Machine-learning estimates for possibly hypothetical materials.

- monolayer MoSSe (Se side down) on PdTe2: ML-r2SCAN+rVV10 unrelaxed work of separation 0.30 J/m²
- MoS<sub>2</sub> monolayer in contact with NiSi<sub>2</sub>(111): ML-r2SCAN+rVV10 unrelaxed work of separation 0.37 J/m²
- ZrSe<sub>2</sub> monolayer in contact with AuAl<sub>2</sub>(111): ML-r2SCAN+rVV10 unrelaxed work of separation 0.85 J/m²
- monolayer antimonene on ZrN(100): ML-r2SCAN+rVV10 unrelaxed work of separation 1.41 J/m²
- PtS<sub>2</sub> monolayer in contact with CuZn(110): ML-r2SCAN+rVV10 unrelaxed work of separation 0.99 J/m²
- SnS<sub>2</sub> monolayer in contact with Cu(111): ML-r2SCAN+rVV10 unrelaxed work of separation 1.96 J/m²
- WS<sub>2</sub> monolayer in contact with Cu(110): ML-r2SCAN+rVV10 unrelaxed work of separation 0.97 J/m²
- MoTe<sub>2</sub> monolayer in contact with Au(100): ML-r2SCAN+rVV10 unrelaxed work of separation 0.86 J/m²
- monolayer phosphorene on Ru(10-11): ML-r2SCAN+rVV10 unrelaxed work of separation 4.95 J/m²
- HfSe<sub>2</sub> monolayer in contact with RuO<sub>2</sub>(110): ML-r2SCAN+rVV10 unrelaxed work of separation 0.32 J/m²
- monolayer α-In2Se3 (octahedral In down) on Cu(100): ML-r2SCAN+rVV10 unrelaxed work of separation 1.58 J/m²
- antimonene monolayer in contact with Re(0001): ML-r2SCAN+rVV10 unrelaxed work of separation 1.57 J/m²